* CsBe4Te4 in Cmmm: ML-DFT (r2SCAN) modulus of elasticity in tension 41.4 GPa